Ce3O3TeI (space group P4mm) was studied in ML-r2SCAN+rVV10, where its energy of formation equals -3.14 eV per atom.
Within ML-r2SCAN, Zr<sub>5</sub>AlSn<sub>2</sub>N (space group Cmcm) is found to have an energy of formation of -0.90 eV per atom.
Zr<sub>12</sub>Ir<sub>15</sub>H (space group R3) was studied in ML-r2SCANh, where its energy of formation equals -0.95 eV per atom.
Within ML-r2SCAN+rVV10, KTbZnSe<sub>3</sub> (space group Cmcm) is found to have an energy of formation of -1.63 eV per atom.
Within ML-r2SCAN, Ho2RhSi3 (space group P63/mmc) is found to have an energy of formation of -1.01 eV per atom.
Within ML-r2SCAN, Co8MnS8 (space group C2/m) is found to have an energy of formation of -0.47 eV per atom.
LaRuCo<sub>2</sub>Zn<sub>4</sub> (space group R-3m) was studied in ML-r2SCAN, where its energy of formation equals -0.10 eV per atom.
Within ML-r2SCAN, Co<sub>3</sub>NiN (space group Pm-3m) is found to have an energy of formation of 0.08 eV per atom.
Mg<sub>4</sub>V<sub>2</sub>In<sub>5</sub> (space group P2/m) was studied in ML-r2SCAN, where its energy of formation equals -0.06 eV per atom.
Within ML-r2SCAN+rVV10, Nb3TeBr3Cl4 (space group P3m1) is found to have an energy of formation of -1.34 eV per atom.
KLa(NH2)4 (space group C2/c) was studied in ML-r2SCAN, where its energy of formation equals -0.59 eV per atom.
TiIr<sub>5</sub>Ga<sub>4</sub> (space group P4/mmm) was studied in ML-r2SCAN, where its energy of formation equals -0.57 eV per atom.
Within ML-r2SCAN+U+rVV10, KYVBr<sub>6</sub> (space group Pccn) is found to have an energy of formation of -1.81 eV per atom.
LiAgGa2O4 (space group P-3m1) was studied in ML-r2SCAN, where its energy of formation equals -1.80 eV per atom.
HfPd<sub>4</sub>ZnHg<sub>2</sub> (space group R-3m) was studied in ML-r2SCAN, where its energy of formation equals -0.46 eV per atom.
Sc<sub>6</sub>Mn<sub>5</sub>Ga<sub>2</sub>Si<sub>4</sub> (space group P-42<sub>1</sub>m) was studied in ML-r2SCAN, where its energy of formation equals -0.60 eV per atom.